Learned estimates of DFT results

LaNb4Ta6 [#123]; ML-r2SCAN meta-GGA; elastic stiffness constant C44: 34.9 GPa
Li4Be3(PO4)3Cl [P-43n]; ML-r2SCAN+U; glass limit of κ_lat: 1.83 W m⁻¹ K⁻¹
Ga2CO [#2]; ML-r2SCAN meta-GGA; vibrational free energy at 298 K: 42 meV/atom
triple perovskite Sr3NiTa2O9; ML-r2SCAN+U; formation energy with SOC: -3.14 eV per atom
FrSrGaHgF12 [#2]; ML-r2SCAN meta-GGA; elastic stiffness constant C13: 16 GPa
Sc30Ni6Sb4As8N3 [#139]; ML-r2SCAN meta-GGA; absorptive part of the interband relative permittivity at 5 eV: 8.8
Cr2Ge2Se6S [C2/m]; ML-r2SCAN+rVV10; largest phonon frequency in the Brillouin zone: 342 cm-1
MnVSnB2SbO10 [R-3]; ML-r2SCAN meta-GGA; cohesive energy Ec: 5.62 eV per atom
Ti3IrAl2Sb [Fd-3m]; ML-r2SCAN meta-GGA; elastic stiffness constant C12: 102 GPa
Ba3NF3 [#11]; ML-HSE06 hybrid DFT; predicted band-gap energy (incl. SOC): 2.09 eV
SrSCl [Cmce]; ML-r2SCAN meta-GGA; sum of IR intensities: 507 km/mol
RbTlMo2O8 [#164]; ML-r2SCAN shifted to the HSE06 gap; nc(589 nm): 1.87
Sr2Rh4GeAs3 [#115]; ML-r2SCAN meta-GGA; minimum Drude plasma frequency over polarization directions: 2.29 eV
CoRuAlSi [#44]; ML-r2SCAN meta-GGA; Fermi-level DOS including spin-orbit effects: 0.228 per eV per atom
Ta2Nb10RuZn3 [#47]; ML-r2SCAN meta-GGA; formation energy with SOC: -0.08 eV per atom
Ca2PaNiO6 [#146]; ML-r2SCAN meta-GGA; valence-band separation Ev1 − Ev2 within the VBM spin channel: 0.163 eV